Neural-network predictions for real and hypothetical materials (not calculations)

AlGa$_{3}$FeRh$_{3}$O$_{12}$ (#33) was studied in ML-PBE0, where its static dielectric constant κ equals 11.9.